Approximate values: calculated results with some random noise added.

If you need the conduction band step from MoSSe to PbFI for a vertical PbFI/MoSSe heterostructure of monolayers, approximate r2SCAN+rVV10 with HSE06 band edges gives about -0.34 eV.
In the approximate hybrid DFT (HSE06) description of the Li–C complex (Li_{i}–C_{O}) in α-quartz silica, the binding energy (neutral pair from neutral constituents, positive means attraction) is about 4.02 eV.
The approximate HSE06 + spin-orbit coupling value of the conduction band step from In0.6875Al0.3125Sb to In0.8125Al0.1875Sb for the InAlSb (68.75% In)/InAlSb (81.25% In) heterojunction (substrate: In0.8125Al0.1875Sb(001)) is -0.06 eV.
In the case of a TiN(001) coating on monazite-type LaPO4(010), the φBn from approximate r2SCAN+rVV10 with HSE06 band edges is about 2.18 eV.
